Output of a DFT surrogate for known or invented materials (not simulated directly)

## Bi7ScSb8O32 (R3), P on O's site
ML-DD-RSH-CAM results
remark: further charges may be stable
(+/0) charge transition level above the VBM: 2.99 eV

## lanthanum gallium oxide (La3GaO6) (Cmc21), silicon on the gallium site (Si_Ga)
ML-DD-RSH-CAM results
remark: further charges may be stable
(+/0) charge transition level above the VBM: 6.10 eV

## C4H9NO4S (Pc), Cl on O's site
ML-DD-RSH-CAM results
remark: further charges may be stable
(+/0) charge transition level above the VBM: 4.75 eV

## La2MgGeO6 (P21/c), oxygen vacancy defect (Vac_O)
ML-r2SCAN with HSE06 band edges results
remark: further charges may be stable
(+/0) charge transition level above the VBM: 3.31 eV

## silver indium gallium oxide (Ag2InGaO4) (P-3m1), hydrogen interstitial (H_i)
ML-r2SCAN with HSE06 band edges results
remark: further charges may be stable
(+/0) charge transition level above the VBM: 1.72 eV

## strontium scandium oxide (Sr5Sc6O14) (P21/c), aluminum on the scandium site (Al_Sc)
ML-DD-RSH-CAM results
remark: further charges may be stable
(+/0) charge transition level above the VBM: 1.41 eV

## Lu2O2(O2) (C2/m), F on O's site
ML-HSE06 results
remark: further charges may be stable
(+/0) charge transition level above the VBM: 1.84 eV

## Li3SbO4 (lithium orthoantimonate) (P2/c), carbon on the oxygen site (C_O)
ML-r2SCAN with HSE06 band edges results
remark: further charges may be stable
(+/0) charge transition level above the VBM: 2.86 eV

## Zn2GeSiP4 (I-4), Al on Zn's site
ML-HSE06 results
remark: further charges may be stable
(+/0) charge transition level above the VBM: 1.86 eV

## mercury zinc telluride (HgZnTe2) (Pna21), antisite tellurium on the zinc sublattice (Te_Zn)
ML-DD-RSH-CAM results
remark: further charges may be stable
(+/0) charge transition level above the VBM: 0.41 eV

## sodium neptunium oxide (NaNpO4) (C2/m), sodium vacancy defect (Vac_Na)
ML-HSE06 results
remark: further charges may be stable
(+/0) charge transition level above the VBM: 0.66 eV

## strontium titanium fluoride (Sr3TiF10) (Cmcm), aluminum on the titanium site (Al_Ti)
ML-r2SCAN with HSE06 band edges results
remark: further charges may be stable
(+/0) charge transition level above the VBM: 1.44 eV